## Ir (111) bonded to BaO-ended BaZrO3 (001)
ML-r2SCAN+rVV10 results
remark: this method failed a lab check
work of separation: 0.85 J/m²

## monoclinic AgCdBS3 [Cm, monoclinic], (110) slab, from the bulk band edges
ML-HSE06 results
ionization potential: 6.14 eV